# ML estimates for known or invented materials

crystal & space group & case & functional & remark & result \\
\hline
Sc3Zn7Cu9Ni & Pm & (10-2) surface & ML-r2SCAN & - & vacuum work function 4.11 eV \\
amorphous Ni64Y36 oxide & - & - & ML-r²SCAN with HSE06's shift & a learned potential made the glass; this method failed a lab check & predicted Tauc gap 4.10 eV \\
Im-3m Mo(110) on P63/mmc Sr(10-10) & - & - & ML-r²SCAN+rVV10 & this method failed a lab check & interfacial work of separation 1.98 J/m2 \\
stannite Cu$_2$ZnSnS$_4$ & - & substitutional nickel impurity at the copper site & ML-HSE06 & further charges may be stable & charge-state transition level (+1/0) referenced to the VBM 0.62 eV \\
Lu$_2$Ag$_2$RuO$_5$ & No. 139 & - & ML-r2SCAN & - & bulk elastic modulus 148 GPa \\
PbZr0.25Sn0.75O3/SrZr0.75Sn0.25O3 on SrZrO3(001) & - & - & an ML model of a dielectric-dependent hybrid+SOC & this method failed a lab check & VBO (first layer − the second layer) 1.06 eV \\
CuSO$_4$ & No. 15 & - & ML-HSE06 & - & predicted E$_g$ 3.78 eV \\
glassy Si$_{0.85}$Al$_{0.15}$O$_x$N$_y$ (N/(N+O) = 0.37) & - & - & ML-r²SCAN with HSE06's shift & a learned potential made the glass; this method failed a lab check & predicted Tauc gap 5.47 eV \\
V$_6$Au$_3$C$_4$ & No. 55 & (101)-oriented surface & ML-r2SCAN & - & vacuum work function 4.24 eV \\
NdRuGe & P4/nmm & - & ML-r2SCAN & - & ΔE$_f$ -0.74 eV atom⁻¹ \\
Ta8Rh & R-3 & (0001) surface & ML-r2SCAN & - & specific surface energy 2.85 J/m2 \\
Ba15Sr8EuAs16 & P1 & Eu migration by the interstitial mechanism, charge: 3, path: the easiest & ML-r²SCAN+rVV10 on a learned potential's paths & - & E$_m$ 1.36 eV \\
Cu2Ni12Hg2As2Au & R-3m & - & ML-r2SCAN & - & bulk elastic modulus 157 GPa \\
ScAl$_3$N$_4$ & No. 6 & - & ML-r²SCAN+rVV10 & - & bulk elastic modulus 191 GPa \\
Fm$\bar{3}$m NaCl (100)/Fm$\bar{3}$m PbF$_2$ (111) heterointerface & - & - & ML-r²SCAN+rVV10 with HSE06 band edges & - & VBO (film − the substrate) 0.01 eV \\
Sr$_2$Ge$_2$As$_2$Pd$_2$S$_4$O$_9$ & No. 43 & neutral germanium vacancy, at the Ge-rich extreme & ML-r2SCAN & - & formation enthalpy 4.82 eV \\
Cu(001) on ThO2(110) (fluorite structure) & - & - & ML-r²SCAN+rVV10 & this method failed a lab check & interfacial work of separation 1.06 J/m2 \\
Mn4Al11 & P-1 & (111) surface & an ML model of the study of adsorption in HSE06 (starting from r²SCAN's structures) & - & HSE06 adsorption energy of N -1.11 eV \\
La$_3$Ni$_3$Cu & No. 63 & (010)-oriented surface & ML-RPBE & - & E$_{ads}$(H) from RPBE -0.53 eV \\
Im$\bar{3}$m Fe (100) on Fm$\bar{3}$m CaTe (100) & - & - & ML-r²SCAN+rVV10 with HSE06 band edges & this method failed a lab check & n-type Schottky barrier 0.36 eV \\
LaAgSe & No. 194 & (10$\bar{1}$1)-oriented surface & ML-PBEsol & - & specific surface energy 0.70 J/m2 \\
Sc$_5$Cr$_3$TeS$_9$ & No. 10 & interchange of one S atom and one Te atom, charge: 0 & ML-r2SCAN & - & formation energy of a pair of neighbouring anti-site defects -0.25 eV \\
LiAl$_2$O$_2$(PO$_4$) & No. 15 & - & ML-HSE06 & - & predicted E$_g$ 6.79 eV \\
K2OsF6 & P-3m1 & - & ML-r2SCAN & - & effective mass of electrons 30 m0 \\